Approximate values from a learned model (not simulated directly):

ML-r2SCAN gives amorphous SiO2/HfO2 with a mixed-oxide dipole layer (50% La, 50% Te) (remark: a learned potential made the glass; this method failed a lab check; the HfO2 is largely crystalline) a gate threshold voltage shift of -0.625 V.

ML-r2SCAN predicts that amorphous SiO2/HfO2 with a mixed-oxide dipole layer (50% V, 50% Bi) (remark: a learned potential made the glass; this method failed a lab check; the HfO2 is largely crystalline) has a gate threshold voltage shift of -0.459 V.

ML-r2SCAN predicts that amorphous SiO2/HfO2 with a mixed-oxide dipole layer (75% Tl, 25% La) (remark: a learned potential made the glass; this method failed a lab check; the HfO2 is largely crystalline) has a gate threshold voltage shift of -1.061 V.

ML-r2SCAN gives amorphous SiO2/HfO2 with a mixed-oxide dipole layer (75% Be, 25% Ba) (remark: a learned potential made the glass; this method failed a lab check; the HfO2 is largely crystalline) a gate threshold voltage shift of -0.417 V.

ML-r2SCAN gives amorphous SiO2/HfO2 with a mixed-oxide dipole layer (75% Ba, 25% Cs) (remark: a learned potential made the glass; this method failed a lab check; the HfO2 is largely crystalline) a gate threshold voltage shift of -1.566 V.

ML-r2SCAN predicts that amorphous SiO2/HfO2 with a mixed-oxide dipole layer (75% Ge, 25% Sc) (remark: a learned potential made the glass; this method failed a lab check; the HfO2 is largely crystalline) has a gate threshold voltage shift of -0.074 V.

ML-r2SCAN predicts that amorphous SiO2/HfO2 with a mixed-oxide dipole layer (75% Tc, 25% Tb) (remark: a learned potential made the glass; this method failed a lab check; the HfO2 is largely crystalline) has a gate threshold voltage shift of -0.248 V.

ML-r2SCAN predicts that amorphous SiO2/HfO2 with a mixed-oxide dipole layer (75% W, 25% Yb) (remark: a learned potential made the glass; this method failed a lab check; the HfO2 is largely crystalline) has a gate threshold voltage shift of -0.144 V.

ML-r2SCAN gives amorphous SiO2/HfO2 with a mixed-oxide dipole layer (50% Dy, 50% Y) (remark: a learned potential made the glass; this method failed a lab check; the HfO2 is largely crystalline) a gate threshold voltage shift of -0.390 V.

ML-r2SCAN gives amorphous SiO2/HfO2 with a mixed-oxide dipole layer (50% Sc, 50% Zr) (remark: a learned potential made the glass; this method failed a lab check; the HfO2 is largely crystalline) a gate threshold voltage shift of -0.088 V.

ML-r2SCAN predicts that amorphous SiO2/HfO2 with a mixed-oxide dipole layer (75% B, 25% Ag) (remark: a learned potential made the glass; this method failed a lab check; the HfO2 is largely crystalline) has a gate threshold voltage shift of -0.624 V.

ML-r2SCAN predicts that (Be,Nb)Ox-inserted amorphous SiO2/HfO2 at a cation dose of 3.6×10¹⁴ cm⁻² (50% Be, 50% Nb) (remark: a learned potential made the glass; this method failed a lab check; the HfO2 is largely crystalline) has a gate threshold voltage shift of -0.029 V.

ML-r2SCAN gives amorphous SiO2/HfO2 with an oxide layer of 50% Cs and 50% Pm (remark: a learned potential made the glass; this method failed a lab check; the HfO2 is largely crystalline) a gate threshold voltage shift of -1.252 V.

ML-r2SCAN gives amorphous SiO2/HfO2 with a mixed-oxide dipole layer (75% P, 25% Nd) (remark: a learned potential made the glass; this method failed a lab check; the HfO2 is largely crystalline) a gate threshold voltage shift of -0.495 V.

ML-r2SCAN predicts that amorphous SiO2/HfO2 with a mixed-oxide dipole layer (75% La, 25% Ag) (remark: a learned potential made the glass; this method failed a lab check; the HfO2 is largely crystalline) has a gate threshold voltage shift of -0.815 V.

ML-r2SCAN gives (Ba,Cs)Ox-inserted amorphous SiO2/HfO2 at a cation dose of 3.6×10¹⁴ cm⁻² (50% Ba, 50% Cs) (remark: a learned potential made the glass; this method failed a lab check; the HfO2 is largely crystalline) a gate threshold voltage shift of -1.845 V.

ML-r2SCAN predicts that amorphous SiO2/HfO2 with a mixed-oxide dipole layer (75% In, 25% Ga) (remark: a learned potential made the glass; this method failed a lab check; the HfO2 is largely crystalline) has a gate threshold voltage shift of -0.109 V.

ML-r2SCAN predicts that amorphous SiO2/HfO2 with an oxide layer of 50% B and 50% Ge (remark: a learned potential made the glass; this method failed a lab check; the HfO2 is largely crystalline) has a gate threshold voltage shift of -0.146 V.

ML-r2SCAN predicts that amorphous SiO2/HfO2 with a mixed-oxide dipole layer (75% Ga, 25% Po) (remark: a learned potential made the glass; this method failed a lab check; the HfO2 is largely crystalline) has a gate threshold voltage shift of -0.291 V.

ML-r2SCAN predicts that amorphous SiO2/HfO2 with a mixed-oxide dipole layer (75% Ga, 25% Be) (remark: a learned potential made the glass; this method failed a lab check; the HfO2 is largely crystalline) has a gate threshold voltage shift of 0.131 V.

ML-r2SCAN predicts that (Be,Rb)Ox-inserted amorphous SiO2/HfO2 at a cation dose of 3.6×10¹⁴ cm⁻² (50% Be, 50% Rb) (remark: a learned potential made the glass; this method failed a lab check; the HfO2 is largely crystalline) has a gate threshold voltage shift of -1.184 V.

ML-r2SCAN predicts that amorphous SiO2/HfO2 with an oxide layer of 75% Na and 25% Pm (remark: a learned potential made the glass; this method failed a lab check; the HfO2 is largely crystalline) has a gate threshold voltage shift of -1.371 V.

ML-r2SCAN predicts that amorphous SiO2/HfO2 with an oxide layer of 75% Pm and 25% Ce (remark: a learned potential made the glass; this method failed a lab check; the HfO2 is largely crystalline) has a gate threshold voltage shift of -0.526 V.

ML-r2SCAN gives amorphous SiO2/HfO2 with a mixed-oxide dipole layer (50% Ba, 50% Ho) (remark: a learned potential made the glass; this method failed a lab check; the HfO2 is largely crystalline) a gate threshold voltage shift of -0.921 V.

ML-r2SCAN gives amorphous SiO2/HfO2 with a mixed-oxide dipole layer (75% W, 25% Ca) (remark: a learned potential made the glass; this method failed a lab check; the HfO2 is largely crystalline) a gate threshold voltage shift of -0.373 V.

ML-r2SCAN predicts that an amorphous SiO2/HfO2 gate stack with 10.9×10¹⁴ cations/cm² in its BiO_x dipole layer (remark: a learned potential made the glass; this method failed a lab check; the HfO2 is largely crystalline) has a gate threshold voltage shift of -0.719 V.

ML-r2SCAN gives WO_x-inserted amorphous SiO2/HfO2 (remark: a learned potential made the glass; this method failed a lab check; the HfO2 is largely crystalline) a gate threshold voltage shift of -0.222 V.

ML-r2SCAN predicts that amorphous SiO2/HfO2 with a mixed-oxide dipole layer (75% Ge, 25% Tc) (remark: a learned potential made the glass; this method failed a lab check; the HfO2 is largely crystalline) has a gate threshold voltage shift of -0.177 V.

ML-r2SCAN predicts that amorphous SiO2/HfO2 with a mixed-oxide dipole layer (75% W, 25% Sr) (remark: a learned potential made the glass; this method failed a lab check; the HfO2 is largely crystalline) has a gate threshold voltage shift of -0.499 V.

ML-r2SCAN predicts that amorphous SiO2/HfO2 with an oxide layer of 75% Pm and 25% Te (remark: a learned potential made the glass; this method failed a lab check; the HfO2 is largely crystalline) has a gate threshold voltage shift of -0.529 V.

ML-r2SCAN gives amorphous SiO2/HfO2 with a mixed-oxide dipole layer (50% Bi, 50% Ce) (remark: a learned potential made the glass; this method failed a lab check; the HfO2 is largely crystalline) a gate threshold voltage shift of -0.590 V.

ML-r2SCAN gives amorphous SiO2/HfO2 with a mixed-oxide dipole layer (75% Ca, 25% Ag) (remark: a learned potential made the glass; this method failed a lab check; the HfO2 is largely crystalline) a gate threshold voltage shift of -1.034 V.